Estimates, from a fitted model

ML-estimated melting point [kelvins]:
Rb3Sb2PbBr11 is 735
BaF3K is 1324
PPtS₃ is 875
BeAs₂ is 1299
DyCs₃Br₆ (space group Fm3̄m, #225) is 1088
HfBr₄ is 685
Os₅ZrLu₃ is 2571
NaH4F5 is 314